Values estimated by a neural network for known or invented materials.

amorphous 35.8ZnO–15.6Ga2O3–25.4GeO2–23.1WO3 (mol%)
functional: ML-r2SCAN+rVV10
remark: a learned potential made the glass
mass density: 5.34 g cm⁻³

Sc5Si3 on β-Ga2O3(-201)
functional: ML-r2SCAN with HSE06 band edges
remark: this method failed a lab check
electron injection barrier: -0.27 eV

interface of SiGe (21.875% Ge) with Ge, coherently strained to (110)-oriented GaAs
functional: ML-HSE06 + spin-orbit coupling
remark: this method failed a lab check
conduction band offset Ec(Ge) − Ec(Si0.78125Ge0.21875): 0.33 eV

Cs2Se3(010)/6H SiC(10-10) stack
functional: ML-r2SCAN+rVV10 with HSE06 band edges
valence band offset Ev(Cs2Se3) − Ev(SiC): 0.19 eV

Cu13 In3 (space group No. 123)
functional: ML-r2SCAN, quasi-harmonic to first order
direction-averaged linear expansion coefficient αL(300 K) computed with the r2SCAN functional: 18.1 10⁻⁶/K

Al3 Mg3 N9 Na2 U2 (space group No. 15), V(N)
functional: ML-DD-RSH-CAM
remark: further charges may be stable
(+/0) charge transition level above the VBM: 2.35 eV

Ba6Y2Ti3Mn3O18 (space group Ima2), (100) surface, from the bulk band edges
functional: ML-HSE06
IP: 3.74 eV

interface of SrZrO3 with LaAlO3, coherently strained to (001)-oriented KNbO3
functional: an ML model of a dielectric-dependent hybrid + spin-orbit coupling
remark: this method failed a lab check
conduction band offset Ec(LaAlO3) − Ec(SrZrO3): -0.13 eV

Sb26H32N2O8 (space group P-1)
functional: ML-r2SCAN+rVV10
effective mass of holes: 1.16 mₑ

a-As17Sb3Se80
functional: ML-r2SCAN with HSE06's shift
remark: a learned potential made the glass; this method failed a lab check
estimated E_Tauc: 1.44 eV

Ba4SeN2 (space group Fd-3m), (110) surface
functional: ML-r2SCAN+rVV10
IP: 2.21 eV

Fe1 O6 Sr2 Ta1(10-1) slab (space group No. 12)
functional: ML-RPBE
energy of hydrogen adsorption with the revised Perdew–Burke–Ernzerhof (RPBE) functional: -0.18 eV

Ag5 Al4(101) slab (space group No. 12)
functional: ML-r2SCAN
specific surface energy: 0.89 J/m2

amorphous Si60Te17Hf15La8 oxide
functional: ML-r2SCAN+rVV10
remark: a learned potential made the glass
formation energy per atom: -2.82 eV/atom

As49 Cd22 Fe1 Np1 Re2 (space group No. 3)
functional: ML-r2SCAN
shear modulus G: 22.0 GPa

Sb(0001) in contact with Ni2Si(101)
functional: ML-r2SCAN+rVV10
remark: this method failed a lab check
work of interfacial separation per unit area: 1.44 J/m2